Surrogate-model predictions

We ran ML-HSE06 hybrid DFT on a vacancy of Zr next to a vacancy of Zr in ZrSiO4 [I41/amd] and found that its binding energy (positive if they attract) (v_Zr(-4) + v_Zr(-4) → v_Zr–v_Zr(-8)) is -2.66 eV.
When the complex formed by substitutional F on the S site and substitutional La on the Mo site (F_S–La_Mo) in molybdenite (MoS2) [P6_3/mmc] is calculated with estimated HSE06 hybrid DFT, the binding energy (positive if they attract) (F_S(0) + La_Mo(-1) → F_S–La_Mo(-1)) is 1.13 eV.
We ran ML-predicted HSE06 hybrid DFT on the complex formed by substitutional Mg on the In site and N in an interstitial position (Mg_In–N_i) in cubic InP [F-43m] and found that its binding energy (positive if they attract) (between neutral defects) is 1.41 eV.
We ran estimated HSE06 hybrid DFT on the complex formed by substitutional Mn on the B site and H in an interstitial position (Mn_B–H_i) in h-BN and found that its binding energy (positive if they attract) (Mn_B(-1) + H_i(+1) → Mn_B–H_i(0)) is 2.9 eV.
When the complex formed by substitutional Ba on the Ga site and substitutional S on the Sb site (Ba_Ga–S_Sb) in GaSb-I is calculated with ML-predicted HSE06 hybrid DFT, the binding energy (positive if they attract) (Ba_Ga(-1) + S_Sb(+1) → Ba_Ga–S_Sb(0)) is 1.07 eV.
We ran ML-HSE06 hybrid DFT on the complex formed by substitutional F on the O site and substitutional Mn on the Zn site (F_O–Mn_Zn) in B4 ZnO and found that its binding energy (positive if they attract) (F_O(+1) + Mn_Zn(0) → F_O–Mn_Zn(+1)) is 0.13 eV.
We ran estimated HSE06 hybrid DFT on O on Si's site next to Pt on Si's site in diamond cubic Si [Fd-3m] and found that its binding energy (positive if they attract) (O_Si(-1) + Pt_Si(-1) → O_Si–Pt_Si(-2)) is 1.88 eV.
When As on Al's site next to K on Al's site in theta-Al2O3 [C2/m] is calculated with ML-predicted HSE06 hybrid DFT, the binding energy (positive if they attract) (As_Al(0) + K_Al(-2) → As_Al–K_Al(-2)) is 0.45 eV.
When the complex formed by substitutional Hf on the Mg site and substitutional La on the Mg site (Hf_Mg–La_Mg) in cubic magnesium oxide (MgO) [Fm-3m] is calculated with ML-estimated HSE06 hybrid DFT, the binding energy (positive if they attract) (between neutral defects) is 0.66 eV.
We ran surrogate HSE06 hybrid DFT on the complex formed by substitutional Mg on the Hf site and substitutional Nb on the Hf site (Mg_Hf–Nb_Hf) in polar orthorhombic HfO2 [Pca2_1] and found that its binding energy (positive if they attract) (Mg_Hf(-2) + Nb_Hf(-1) → Mg_Hf–Nb_Hf(-3)) is -0.26 eV.
We ran ML-predicted HSE06 hybrid DFT on the complex formed by a N vacancy defect and Li in an interstitial position (Vac_N–Li_i) in hexagonal GaN and found that its binding energy (positive if they attract) (between neutral defects) is 1.3 eV.
When the complex formed by substitutional Sc on the Sn site and substitutional Si on the Sn site (Sc_Sn–Si_Sn) in rutile SnO2 is calculated with ML-predicted HSE06 hybrid DFT, the binding energy (positive if they attract) (Sc_Sn(+1) + Si_Sn(+1) → Sc_Sn–Si_Sn(+2)) is 0.6 eV.